Properties predicted by machine learning for possibly hypothetical materials (not first-principles results)

ML-HSE06 gives the KSrPO4(101) surface [Pnma] (from the bulk band edges) an ionization energy of 6.4 eV. ML-HSE06 predicts that the AlGa3Sb4(310) surface [P-43m] (from the bulk band edges) has an ionization energy of 4.7 eV. ML-HSE06 gives the (001) surface of RaMoO4 [I41/a] (from the bulk band edges) an ionization energy of 8.0 eV. ML-HSE06 predicts that the RbCOCl4H(011) surface [P-1] (from the bulk band edges) has an ionization energy of 7.4 eV. ML-r2SCAN+U gives the Rb2CaV2O7(1-10) surface [P1] (from the bulk band edges) an ionization energy of 6.5 eV. ML-HSE06 gives the BiInTeO6(10-10) surface [P321] (from the bulk band edges) an ionization energy of 6.9 eV. ML-HSE06 predicts that the (011) surface of BaCaTa2O7 [Immm] (from the bulk band edges) has an ionization energy of 7.1 eV. ML-HSE06 gives the LaHfSbO6(0001) surface [P312] (from the bulk band edges) an ionization energy of 6.1 eV.